Estimated by a model fitted to DFT

ML-HSE06 run on Al1 N1, zinc-nitrogen pair (Zn_Al–N_i) (remark: shallow levels aren't counted) finished: (0/-1) CTL above the VBM = 2.98 eV
ML-estimated HSE06 run on monoclinic HfO2, magnesium-oxygen pair (Mg_Hf–O_i) (remark: shallow levels aren't counted) finished: (0/-2) CTL above the VBM = 1.73 eV
ML-HSE06 run on diamond-cubic Ge (Fd-3m), interstitial N next to interstitial Ni (remark: shallow levels aren't counted) finished: (+1/0) CTL above the VBM = 0.26 eV
ML-predicted HSE06 run on HfZrO4 (Pc), Ta on Hf's site next to interstitial F, an ordered alloy (remark: shallow levels aren't counted) finished: (-4/-5) CTL above the VBM = 5.52 eV
ML-predicted HSE06 run on fluorite CaF2, titanium-oxygen pair (Ti_Ca–O_i) (remark: shallow levels aren't counted) finished: (+2/+1) CTL above the VBM = 2.85 eV
surrogate HSE06 run on tetragonal SrTiO3 (I4/mcm, #140), nitrogen-vacancy pair (NO–VO) (remark: shallow levels aren't counted) finished: (+7/+6) CTL above the VBM = 1.08 eV
surrogate HSE06 run on rutile GeO2, tin-chlorine pair (Sn_Ge–Cl_i) (remark: shallow levels aren't counted) finished: (+2/+1) CTL above the VBM = 0.24 eV
surrogate HSE06 run on Mg1 O1, fluorine-selenium pair (FO–SeO) (remark: shallow levels aren't counted) finished: (+2/+1) CTL above the VBM = 0.74 eV
ML-estimated HSE06 run on low quartz (SiO2), calcium-tin pair (CaSi–SnSi) (remark: shallow levels aren't counted) finished: (+1/0) CTL above the VBM = 0.91 eV
ML-predicted HSE06 run on α-Al2O3 (R-3c), interstitial F next to interstitial Mn (remark: shallow levels aren't counted) finished: (+1/0) CTL above the VBM = 3.97 eV
estimated HSE06 run on cubic ZnS, magnesium-nitrogen pair (Mg_Zn–N_i) (remark: shallow levels aren't counted) finished: (+2/+1) CTL above the VBM = 0.12 eV
ML-estimated HSE06 run on Ga1 P1, silver-arsenic pair (AgGa–AsGa) (remark: shallow levels aren't counted) finished: (-1/-2) CTL above the VBM = 1.84 eV
ML-estimated HSE06 run on Si, interstitial manganese atom neighboring an interstitial vanadium atom (remark: shallow levels aren't counted) finished: (+1/0) CTL above the VBM = 0.79 eV
estimated HSE06 run on cubic Sc2O3, nickel-silicon pair (NiSc–SiSc) (remark: shallow levels aren't counted) finished: (-1/-2) CTL above the VBM = 5.17 eV
ML-HSE06 run on β-SiC, aluminum-beryllium pair (AlSi–BeSi) (remark: shallow levels aren't counted) finished: (-2/-3) CTL above the VBM = 1.86 eV
ML-estimated HSE06 run on rhombohedral LaAlO3 (R-3c), Ca on La's site next to N on O's site (remark: shallow levels aren't counted) finished: (+2/-1) CTL above the VBM = 1.59 eV
surrogate HSE06 run on zircon (ZrSiO4), cadmium-hydrogen pair (Cd_Si–H_i) (remark: shallow levels aren't counted) finished: (+1/0) CTL above the VBM = 0.95 eV
surrogate HSE06 run on baddeleyite (ZrO2), silver-hydrogen pair (Ag_Zr–H_i) (remark: shallow levels aren't counted) finished: (0/-1) CTL above the VBM = 1.5 eV
estimated HSE06 run on monoclinic Ga2O3, arsenic-vacancy pair (AsO–VO) (remark: shallow levels aren't counted) finished: (+5/+3) CTL above the VBM = 1.06 eV
ML-HSE06 run on In1 P1, manganese-selenium pair (MnIn–SeP) (remark: shallow levels aren't counted) finished: (+1/0) CTL above the VBM = 0.14 eV
ML-HSE06 run on β-Si3N4 (P63/m), Zn on Si's site next to a vacancy of N (remark: shallow levels aren't counted) finished: (+2/+1) CTL above the VBM = 0.05 eV
ML-estimated HSE06 run on zinc-blende GaAs (F-43m), Cl on As's site next to a vacancy of As (remark: shallow levels aren't counted) finished: (+3/+1) CTL above the VBM = 0.14 eV
estimated HSE06 run on Ga1 N1, germanium-oxygen pair (Ge_Ga–O_i) (remark: shallow levels aren't counted) finished: (+1/-1) CTL above the VBM = 2.19 eV
estimated HSE06 run on C (Fd-3m), As on C's site next to Cr on C's site (remark: shallow levels aren't counted) finished: (+1/0) CTL above the VBM = 2.73 eV